* CdTe4Zn3 [#215]: ML-r2SCAN+rVV10 and r2SCAN e⁻ polaron eff. mass 0.11 m₀
* CsO16P4Rb3Sr4 [#14]: ML-r2SCAN e⁻ polaron eff. mass 1.1 m₀